Machine-learning estimates, not calculations

Pm-3m ScRh3 (110)/Fm-3m Pb (110); surrogate r²SCAN+rVV10; work of separation: 2.87 J/m²
P2_1/m ZrSe3 (001)/I-42d SiO2 (110); surrogate r²SCAN+rVV10; work of separation: 0.26 J/m²